README: all listed values are machine-learned estimates of what the stated method would give and should not be cited as calculations or measurements. Some random noise has been added.

Evaluating the interstitial binding energy (relative to the existing neutral cluster and a distant neutral interstitial, positive if bound) for Ge (Fd-3m) containing an interstitial H atom attached to a monovacancy with three C substituted in its first shell with ML-predicted HSE06 gives 3.22 eV.
In the ML-predicted r2SCAN description of Ru(0001) on SrO(110) (rock salt structure) with 12.5 atoms/nm² of O where the two meet (remark: not checked against measurements), the work of separation after relaxation is about 0.9 J/m2.
ML-predicted HSE06 | SiGe, ordered as zinc blende (the real alloy is random) with one Al atom in an interstitial position sitting right next to interstitial Pd (remark: all defects neutral) | defect-pair binding energy | 1.1 eV
ML-predicted HSE06 | one Hf atom in place of a host Cd atom with one H atom in an interstitial position as its nearest neighbour in zinc-blende CdTe | binding energy (energy released when two neutral defects form a neutral pair) | 1.7 eV
The segregation energy (energy change on moving the dopant from inside the semiconductor to its most stable interface site) obtained with ML-predicted r2SCAN for the Mo2C (ζ-Fe2N type)/Si(110) heterointerface hosting a single Ta interstitial (remark: an idealized interface) is -2.29 eV.
What does ML-predicted HSE06 give for the defect-pair binding energy of P occupying one As site paired with a vacancy on the B sublattice at nearest-neighbour distance in BAs (remark: all defects neutral)? 0.8 eV.
In ML-predicted HSE06, the pair binding energy (energy of the isolated neutral defects minus that of the neutral pair) associated with the 1NN complex of substitutional Zn with a vacant lattice site in germanium is 1.2 eV.
ML-predicted r2SCAN+rVV10 puts the work of separation (relaxed, with the impurity staying on whichever surface gives the lower energy) for TiN(001)/WC-ended W2C(110) (ζ-Fe2N structure) with B at a dose of 7.5e14 cm^-2 between film and substrate (remark: this method has passed no lab check, and failed one on pairs that react) at about 2.5 J/m2.
For a system consisting of the RuAl(110)/β-YF3-type YF3(001) interface with Cl at an areal density of 8.0 nm^-2 (remark: not checked against measurements), the ML-predicted r2SCAN relaxed interfacial work of separation is 0.0 J/m2.
